| Compound | Theory | Remark | ΔVT [V] |
|---|---|---|---|
| amorphous SiO2/HfO2 with an oxide layer of 75% Lu and 25% Y | ML-r²SCAN | a learned potential made the glass; this method failed a lab check; the HfO2 is largely crystalline | -0.27 |
| amorphous SiO₂–HfO₂ dielectric stack incorporating an interlayer of rubidium oxide | ML-r²SCAN | a learned potential made the glass; this method failed a lab check; the HfO2 is largely crystalline | -2.19 |
| a-SiO₂/a-HfO₂ (oxide layer: 75% Sn + 25% Zr) | ML-r²SCAN | a learned potential made the glass; this method failed a lab check; the HfO2 is largely crystalline | -0.06 |
| amorphous SiO2/HfO2 with an oxide layer of 75% Ag and 25% Be | ML-r²SCAN | a learned potential made the glass; this method failed a lab check; the HfO2 is largely crystalline | -0.82 |
| a-SiO₂/a-HfO₂ (oxide layer: 75% U + 25% Ca) | ML-r²SCAN | a learned potential made the glass; this method failed a lab check; the HfO2 is largely crystalline | -0.29 |
| amorphous SiO2/HfO2 with an oxide layer of 75% Tl and 25% Ag | ML-r²SCAN | a learned potential made the glass; this method failed a lab check; the HfO2 is largely crystalline | -1.10 |
| amorphous SiO₂/HfO₂ with a mixed-oxide dipole layer (50% In, 50% Yb, 3.6×10¹⁴ cations/cm²) | ML-r²SCAN | a learned potential made the glass; this method failed a lab check; the HfO2 is largely crystalline | -0.17 |
| amorphous SiO2/HfO2 with an oxide layer of 75% Be and 25% Ba | ML-r²SCAN | a learned potential made the glass; this method failed a lab check; the HfO2 is largely crystalline | -0.42 |
| a-SiO₂/a-HfO₂ (oxide layer: 75% Ga + 25% Li) | ML-r²SCAN | a learned potential made the glass; this method failed a lab check; the HfO2 is largely crystalline | -0.30 |
| amorphous SiO2/HfO2 with an oxide layer of Ta, at 3.6×10¹⁴ cations/cm² | ML-r²SCAN | a learned potential made the glass; this method failed a lab check; the HfO2 is largely crystalline | -0.22 |
| a-SiO₂/a-HfO₂ (oxide layer: 75% Be + 25% In) | ML-r²SCAN | a learned potential made the glass; this method failed a lab check; the HfO2 is largely crystalline | 0.06 |
| a-SiO₂/a-HfO₂ (oxide layer: 75% Ti + 25% Gd) | ML-r²SCAN | a learned potential made the glass; this method failed a lab check; the HfO2 is largely crystalline | -0.14 |
| a-SiO₂/a-HfO₂ (oxide layer: 75% Li + 25% Ba) | ML-r²SCAN | a learned potential made the glass; this method failed a lab check; the HfO2 is largely crystalline | -1.07 |
| a-SiO₂/a-HfO₂ (oxide layer: 75% Dy + 25% Ag) | ML-r²SCAN | a learned potential made the glass; this method failed a lab check; the HfO2 is largely crystalline | -0.69 |
| a-SiO₂/a-HfO₂ (oxide layer: 50% Ca + 50% Sm) | ML-r²SCAN | a learned potential made the glass; this method failed a lab check; the HfO2 is largely crystalline | -0.72 |
| a-SiO₂/a-HfO₂ (oxide layer: 75% Gd + 25% Be) | ML-r²SCAN | a learned potential made the glass; this method failed a lab check; the HfO2 is largely crystalline | -0.35 |
| amorphous SiO2/HfO2 with an oxide layer of 75% Ga and 25% Sn | ML-r²SCAN | a learned potential made the glass; this method failed a lab check; the HfO2 is largely crystalline | 0.08 |
| amorphous SiO2/HfO2 with an oxide layer of 50% Al and 50% Ge | ML-r²SCAN | a learned potential made the glass; this method failed a lab check; the HfO2 is largely crystalline | 0.12 |
| amorphous SiO₂/HfO₂ with a mixed-oxide dipole layer (50% Ga, 50% Sc, 10.9×10¹⁴ cations/cm²) | ML-r²SCAN | a learned potential made the glass; this method failed a lab check; the HfO2 is largely crystalline | -0.03 |
| a-SiO₂/a-HfO₂ (oxide layer: 75% Ti + 25% Li) | ML-r²SCAN | a learned potential made the glass; this method failed a lab check; the HfO2 is largely crystalline | -0.41 |
| amorphous SiO2/HfO2 with an oxide layer of 50% Ag and 50% Sr | ML-r²SCAN | a learned potential made the glass; this method failed a lab check; the HfO2 is largely crystalline | -1.17 |
| a-SiO₂/a-HfO₂ (oxide layer: 75% Pr + 25% Ti) | ML-r²SCAN | a learned potential made the glass; this method failed a lab check; the HfO2 is largely crystalline | -0.46 |
| amorphous SiO₂–HfO₂ dielectric stack incorporating an interlayer of uranium oxide | ML-r²SCAN | a learned potential made the glass; this method failed a lab check; the HfO2 is largely crystalline | -0.26 |
| a-SiO₂/a-HfO₂ (oxide layer: 75% Cs + 25% Te) | ML-r²SCAN | a learned potential made the glass; this method failed a lab check; the HfO2 is largely crystalline | -1.83 |
| amorphous SiO₂–HfO₂ dielectric stack incorporating an interlayer of terbium oxide | ML-r²SCAN | a learned potential made the glass; this method failed a lab check; the HfO2 is largely crystalline | -0.41 |
| amorphous SiO2/HfO2 with an oxide layer of 50% Pr and 50% Sc | ML-r²SCAN | a learned potential made the glass; this method failed a lab check; the HfO2 is largely crystalline | -0.40 |
| a-SiO₂/a-HfO₂ (oxide layer: 75% P + 25% Mo) | ML-r²SCAN | a learned potential made the glass; this method failed a lab check; the HfO2 is largely crystalline | -0.46 |
| amorphous SiO2/HfO2 with an oxide layer of 75% Tb and 25% Ti | ML-r²SCAN | a learned potential made the glass; this method failed a lab check; the HfO2 is largely crystalline | -0.30 |
| a-SiO₂/a-HfO₂ (oxide layer: 50% Th + 50% Ti) | ML-r²SCAN | a learned potential made the glass; this method failed a lab check; the HfO2 is largely crystalline | -0.22 |
| amorphous SiO2/HfO2 with an oxide layer of 75% W and 25% Y | ML-r²SCAN | a learned potential made the glass; this method failed a lab check; the HfO2 is largely crystalline | -0.22 |
| a-SiO₂/a-HfO₂ (oxide layer: 75% Eu + 25% La) | ML-r²SCAN | a learned potential made the glass; this method failed a lab check; the HfO2 is largely crystalline | -0.46 |